1. a-Al0.54Zr0.24Si0.22O0.847N0.589: ML-r2SCAN+rVV10 (remark: a learned potential made the glass) Young's modulus 163 GPa
2. amorphous SiO2/HfO2 stack with an oxide layer whose cations are 75% gallium and 25% germanium: ML-DFT (r2SCAN) (remark: a learned potential made the glass; this method failed a lab check; the HfO2 is largely crystalline) gate threshold voltage shift 0.111 V
3. Hf2Ni3Te12Au6 (C2), (201) surface: ML-DFT (r2SCAN) surface formation energy 0.26 J/m2
4. CuNi5Zn4 (P4/mmm): ML-DFT (r2SCAN) shear modulus 69 GPa